amorphous Si24.3Y14.3O44.2N17.2
functional: an ML model of a learned potential
mass per unit volume: 3.68 g/cm³

tetragonal Li6Ag4Mg2In7PSe4S16 (I-4, no. 82)
functional: ML-r2SCAN+rVV10
E_form: -0.87 eV atom⁻¹

orthorhombic SrCu7Zn5 (Imm2, no. 44), (100)-oriented surface
functional: ML-RPBE
RPBE adsorption energy of OH: -0.93 eV

I4/mcm Mo5Si3(110) on Pnma Sn2S3(001)
functional: ML-r2SCAN+rVV10 with HSE06 band edges
remark: this method failed a lab check
n-type Schottky barrier: 0.59 eV

monoclinic Ga2CoAs (P2_1/m, no. 11)
functional: ML-DFT (r2SCAN)
E_form: -0.12 eV atom⁻¹

tetragonal AgGaSiS4 (I-4, no. 82), Mg-for-Ga substitution
functional: ML-r2SCAN with HSE06 band edges
remark: further charges may be stable
charge-state transition level (0/-) referenced to the VBM: 0.61 eV

arsenic triselenide (010)/SiGe(110) interface
functional: ML-r2SCAN+rVV10 with HSE06 band edges
valence band offset ΔE_v (positive if lower in SiGe): -0.80 eV

monoclinic PbBi3Te4 (C2/m, no. 12)
functional: ML-hybrid DFT (HSE06)
predicted bandgap: 0.00 eV